Estimated by a model fitted to DFT

Task: estimate the ML-r2SCAN+rVV10 result for tetragonal AlInAs₂(112) [zincblende (110)] on a cubic BaZrO₃(110) substrate.
Answer: work of separation 1.4 J/m²

Q: What does ML-r2SCAN+rVV10 give for rock-salt TbAs(100) on a trigonal TiS₂(0001) substrate (remark: this method failed a lab check: work of separation)?
A: The work of separation is 0.8 J/m².

Task: estimate the ML-r2SCAN+rVV10 result for fcc Ag(111) on a monoclinic CoGe(110) substrate.
Answer: work of separation 2.1 J/m²

Q: What does ML-r2SCAN+rVV10 give for Fm-3m Li2O(111) on F-43m BN(111)B?
A: The work of separation is 2.5 J/m².

Task: estimate the ML-r2SCAN+rVV10 result for CsCl-type TmTl(110) on a cubic YIr₂(100) substrate.
Answer: work of separation 3.2 J/m²

Task: estimate the ML-r2SCAN+rVV10 result for cubic CdS(110) on a trigonal Mg₃Nb₆O₁₁(011̄2) substrate.
Answer: work of separation 1.3 J/m²

Task: estimate the ML-r2SCAN+rVV10 result for hcp Os(101̄0) on a hexagonal Co(101̄0) substrate.
Answer: work of separation 4.7 J/m²

Q: What does ML-r2SCAN+rVV10 give for AlB2-type ThNi₂(101̄1) on an orthorhombic Ru₅Si₃(010) substrate?
A: The work of separation is 4.3 J/m².